Q: What does ML-r2SCAN+rVV10 with HSE06 band edges give for vanadium incorporated on the cadmium sublattice in Cd₄SeS₃ [R3m] (remark: further charges may be stable)?
A: The transition level above valence band (+1/0) is 1.50 eV.

Q: What does ML-HSE06 give for O on Br's site in KAlBr4 [Pnna] (remark: further charges may be stable)?
A: The transition level above valence band (+1/0) is 1.30 eV.

Task: estimate the ML-DD-RSH-CAM result for antisite selenium on the zinc sublattice (Se_Zn) in MgZnSe₂ [Pna2₁] (remark: further charges may be stable).
Answer: transition level above valence band (+1/0) 1.11 eV

Task: estimate the ML-HSE06 result for a sulfur vacancy (V_S) in ZnBe₂S₃ [Cmc2₁] (remark: further charges may be stable).
Answer: transition level above valence band (+1/0) 1.96 eV

Q: What does ML-r2SCAN with HSE06 band edges give for niobium incorporated on the silicon sublattice (Nb_Si) in CaInSi₂O₅ [P1̄] (remark: further charges may be stable)?
A: The transition level above valence band (+1/0) is 1.06 eV.

Task: estimate the ML-HSE06 result for antisite potassium on the selenium sublattice (K_Se) in K₃VSe₄ [P2₁2₁2₁] (remark: further charges may be stable).
Answer: transition level above valence band (+1/0) 1.16 eV

Q: What does ML-HSE06 give for interstitial Hg in MgHg2Se2S [Cmc21] (remark: further charges may be stable)?
A: The transition level above valence band (+1/0) is 1.31 eV.

Task: estimate the ML-r2SCAN with HSE06 band edges result for Ni vacancy in Hf7NiO16 [P1] (remark: further charges may be stable).
Answer: transition level above valence band (+1/0) 0.93 eV

Task: estimate the ML-r2SCAN with HSE06 band edges result for magnesium incorporated on the copper sublattice (Mg_Cu) in Y₃Cu₃Sb₄ [I4̄3d] (remark: further charges may be stable).
Answer: transition level above valence band (+1/0) 0.60 eV

Task: estimate the ML-r2SCAN with HSE06 band edges result for O vacancy in Cs3(HPO4)(H2PO4) [Cm] (remark: further charges may be stable).
Answer: transition level above valence band (+1/0) 2.53 eV

Task: estimate the ML-DD-RSH-CAM result for thulium incorporated on the gold sublattice (Tm_Au) in AuVS₄ [P1̄] (remark: further charges may be stable; 4f levels left out).
Answer: transition level above valence band (+1/0) 0.40 eV

Q: What does ML-DD-RSH-CAM give for hydrogen at an interstitial site (Hᵢ) in SnGe₄Se₅ [Pnma] (remark: further charges may be stable)?
A: The transition level above valence band (+1/0) is 0.74 eV.

Task: estimate the ML-HSE06 result for Cl on O's site in MgSe2O5 [Pbcn] (remark: further charges may be stable).
Answer: transition level above valence band (+1/0) 2.39 eV

Q: What does ML-DD-RSH-CAM give for hydrogen at an interstitial site (Hᵢ) in orthorhombic NdP₅O₁₄ (remark: further charges may be stable; 4f levels left out)?
A: The transition level above valence band (+1/0) is 6.42 eV.

Task: estimate the ML-DD-RSH-CAM result for I on Se's site in BiIrSe [P213] (remark: further charges may be stable).
Answer: transition level above valence band (+1/0) 1.09 eV

Q: What does ML-DD-RSH-CAM give for chromium incorporated on the calcium sublattice (Cr_Ca) in Ca₂BeSi₂P₆ [P1] (remark: further charges may be stable)?
A: The transition level above valence band (+1/0) is 0.20 eV.

Task: estimate the ML-DD-RSH-CAM result for a sulfur vacancy (V_S) in Tl₂LaAcS₄ [P2/m] (remark: further charges may be stable).
Answer: transition level above valence band (+1/0) 1.89 eV

Q: What does ML-HSE06 give for hydrogen at an interstitial site (Hᵢ) in TiS₂ [R3̄m] (remark: further charges may be stable)?
A: The transition level above valence band (+1/0) is 0.67 eV.

Task: estimate the ML-r2SCAN+rVV10 with HSE06 band edges result for antisite antimony on the germanium sublattice (Sb_Ge) in GeSb₂Se₄ [R3m] (remark: further charges may be stable).
Answer: transition level above valence band (+1/0) 0.40 eV

Task: estimate the ML-r2SCAN with HSE06 band edges result for magnesium incorporated on the indium sublattice (Mg_In) in InAlN₂ [I4̄2d] (remark: further charges may be stable).
Answer: transition level above valence band (+1/0) 0.06 eV

Q: What does ML-DD-RSH-CAM give for Pm on Cs's site in Cs3BiF8 [P63mc] (remark: further charges may be stable; 4f levels left out)?
A: The transition level above valence band (+1/0) is 4.78 eV.

Task: estimate the ML-r2SCAN with HSE06 band edges result for manganese incorporated on the calcium sublattice (Mn_Ca) in Ca₂Mg₂SnSi [P4mm] (remark: further charges may be stable).
Answer: transition level above valence band (+1/0) 0.01 eV

Q: What does ML-HSE06 give for interstitial strontium (Srᵢ) in Sr₃Ti₂O₇ [I4/mmm] (remark: further charges may be stable)?
A: The transition level above valence band (+1/0) is 3.52 eV.

Q: What does ML-HSE06 give for fluorine incorporated on the oxygen sublattice (F_O) in SrCO₃ [Pnma] (remark: further charges may be stable)?
A: The transition level above valence band (+1/0) is 3.57 eV.

Q: What does ML-r2SCAN with HSE06 band edges give for a nitrogen vacancy (V_N) in SrGeN₂ [Pna2₁] (remark: further charges may be stable)?
A: The transition level above valence band (+1/0) is 2.33 eV.

Task: estimate the ML-HSE06 result for interstitial Cu in BaPt2P3 [P21/c] (remark: further charges may be stable).
Answer: transition level above valence band (+1/0) 0.45 eV

Q: What does ML-r2SCAN with HSE06 band edges give for bromine incorporated on the selenium sublattice (Br_Se) in Sc₂Se₃ [C2/m] (remark: further charges may be stable)?
A: The transition level above valence band (+1/0) is 1.37 eV.

Q: What does ML-r2SCAN with HSE06 band edges give for copper incorporated on the tantalum sublattice (Cu_Ta) in trirutile-type MgTa₂O₆ (remark: further charges may be stable)?
A: The transition level above valence band (+1/0) is 0.61 eV.

Task: estimate the ML-r2SCAN with HSE06 band edges result for lithium incorporated on the beryllium sublattice (Li_Be) in BeSiN₂ [Pna2₁] (remark: further charges may be stable).
Answer: transition level above valence band (+1/0) 0.43 eV

Q: What does ML-r2SCAN+rVV10 with HSE06 band edges give for In on W's site in W2MoSe6 [P-6m2] (remark: further charges may be stable)?
A: The transition level above valence band (+1/0) is 0.15 eV.

Task: estimate the ML-HSE06 result for a hydrogen vacancy (V_H) in Rb₂ZnH₄ [Pnma] (remark: further charges may be stable).
Answer: transition level above valence band (+1/0) 3.09 eV

Task: estimate the ML-r2SCAN+rVV10 with HSE06 band edges result for niobium incorporated on the germanium sublattice (Nb_Ge) in GeS [Pnma] (remark: further charges may be stable).
Answer: transition level above valence band (+1/0) 0.67 eV